compound, symmetry, system, theory, remark, result
C14H4S12, P-1, -, ML-HSE, -, optical permittivity ε_opt 4.06
As₄Ni₆Pd₆PtSi, No. 186, -, ML-r²SCAN, -, formation energy from the elements -0.35 eV atom⁻¹
B₃FO₉Zn₅, No. 62, "Fᵢ, in the growth regime where the defect forms most readily", ML-r2SCAN with HSE06 band edges, further charges may be stable, ΔH_f (E_F = E_VBM + E_g/2) 1.55 eV
Pd(001)/zircon-structured HfSiO₄(101) interface, -, -, ML-r2SCAN+rVV10, this method failed a lab check, reversible work per unit area to separate the interface into two free surfaces 1.50 J/m^2
Si(100) covered by PdGa, -, -, ML-r²SCAN, -, interface energy per unit area 0.86 J/m^2
Re, No. 194, Mg in dilute solid solution, ML-r²SCAN, -, solution energy referenced to the solute's elemental chemical potential 1.41 eV
D03 LaMg₃(110) on top of tetragonal K₂HgO₂(110), -, -, ML-r2SCAN+rVV10 with HSE06 band edges, this method failed a lab check, n-type Schottky barrier height 0.37 eV
"β-AlGaO₃/β-Al₁.₅In₀.₂₅Ga₀.₂₅O₃ interface, (2̄01) orientation, at the in-plane lattice constant of β-Al₁.₅Ga₀.₅O₃", -, -, an ML model of a dielectric-dependent hybrid with spin–orbit coupling, this method failed a lab check, conduction band discontinuity ΔE_c (positive if higher in β-Al₁.₅In₀.₂₅Ga₀.₂₅O₃) 0.08 eV
Ga₂Mg₂O₅, No. 57, -, ML-r2SCANh, -, optical permittivity ε_opt 3.24
Ti, No. 194, Ca in dilute solid solution, ML-r²SCAN, -, solution energy referenced to the solute's elemental chemical potential 2.17 eV
La6SeBr8, R-3, -, ML-HSE, -, predicted VBM–CBM gap 0.00 eV
Pr4Co3O10, P21/c, "neutral Co vacancy, Co-rich", ML-r2SCAN+U, -, E_form 2.39 eV
Bi₅Ir₃Mg₅Rh₂, No. 187, -, ML-r²SCAN, -, bulk modulus 101 GPa
BGaH₃KO₁₀P₂(001), No. 15, -, ML-r²SCAN, -, E_vac − E_VBM 7.05 eV
O-terminated diamond(100) covered by V, -, -, ML-r2SCAN with HSE06 band edges, this method failed a lab check, n-type Schottky barrier height 2.86 eV
non-crystalline Hf₀.₄₃Zr₀.₂₉La₀.₂₈O₁.₈₆, -, -, ML-r2SCAN with HSE06's shift, a learned potential made the glass; this method failed a lab check, predicted E_g (Tauc) 5.31 eV
non-crystalline Pb₀.₅₂Ba₀.₄Bi₀.₀₈O₁.₀₄, -, -, ML-r2SCAN+rVV10, a learned potential made the glass, tensile modulus 31.0 GPa
Fe2B on InAlAs2(001), -, -, ML-r2SCAN with HSE06 band edges, this method failed a lab check, n-type Schottky barrier height 0.55 eV
Si(100) covered by Ta₃Au, -, -, ML-r²SCAN, -, interface energy per unit area 0.65 J/m^2
KNa2CsH4, P-1, -, ML-HSE, -, predicted VBM–CBM gap 4.05 eV
Ag₂HgSiTe₄(010), No. 31, -, ML-r²SCAN, -, E_surf 0.13 J/m^2
BiNiSb₂, No. 129, -, ML-r2SCAN+rVV10, -, predicted VBM–CBM gap 0.00 eV
Ca₃F₂Sn, No. 63, 300 K, ML-r²SCAN, -, lattice contribution to thermal conductivity in the isotopically pure limit 2.11 W/m-K
Ni(001)/fluorite-structured CdF₂(110) interface, -, -, ML-r2SCAN+rVV10 with HSE06 band edges, -, n-type Schottky barrier height 0.55 eV
crystalline Ta/amorphous HfSiO₄ interface, -, -, ML-r²SCAN, a learned potential made the glass; this method failed a lab check, effective work function 4.08 eV
F₆Rb₂Th, No. 150, -, ML-r²SCAN, -, static relative permittivity 8.1
"hexagonal CuScO₂(101̄0) on a chalcopyrite CuInTe₂(001) substrate, fit 2", -, -, ML-r2SCAN+rVV10, this method failed a lab check, work per unit area to separate the interface into two free surfaces 0.42 J/m^2
Y3Cu2Ga3, Cmcm, -, ML-r²SCAN, -, bare plasma frequency ω_pl 2.92 eV
Hf2Ni2Sn, P42/mnm, -, ML-r²SCAN, without LO-TO splitting, ω_max(Γ) 250 cm^-1
InGe2Si2P, Imm2, (010) surface, ML-r²SCAN, -, E_surf 0.95 J/m^2
MgO₅Se₂, No. 60, N_{O}, ML-HSE, further charges may be stable, trap level E_t − E_v (−/0) 1.22 eV
Ca8ZrTi7Te8O48, P312, -, ML-r2SCAN+rVV10, -, effective mass of a hole (m*_h) 9.5 m0